Machine-learning estimates, not calculations

formula, functional, remark, W_sep [J m⁻²]
RuAl(100)/HfSi2(010) interface, ML-predicted r2SCAN+rVV10, -, 6.3
GdTaO4(010)/SmSI(0001) interface, ML-predicted r2SCAN+rVV10, -, 0.26
TiIr3(100)/Pt2Ge(10-10) interface, ML-predicted r2SCAN+rVV10, -, 4.92
Im-3m Mo(110) on Pm-3m ThRh3(110), ML-predicted r2SCAN+rVV10, -, 4.82
I4/mcm Ta5Si3(110) on F-43m NbRuSb(110), ML-predicted r2SCAN+rVV10, this method failed a lab check: work of separation, 3.67
P42/mnm IrO2(100) on Fm-3m Au(110), ML-predicted r2SCAN+rVV10, -, 1.4
film of La(001) on Sr-terminated SrSnO3(010), ML-predicted r2SCAN+rVV10, this method failed a lab check: a work of adhesion's change between two substrates, 1.27
Y2BiO2(001)/Ir(100) interface, ML-predicted r2SCAN+rVV10, -, 4.16
PrN(100)/NaH(100) interface, ML-predicted r2SCAN+rVV10, -, 0.42
AlB2-type YSi2(10-10)/BiI3(01-12) interface, ML-predicted r2SCAN+rVV10, this method failed a lab check: work of separation, 0.46
NbAu2(10-10)/CaGe2O5(010) interface, ML-predicted r2SCAN+rVV10, this method failed a lab check: work of separation, 2.36
V(100)/CoGa(111) interface, ML-predicted r2SCAN+rVV10, -, 5.05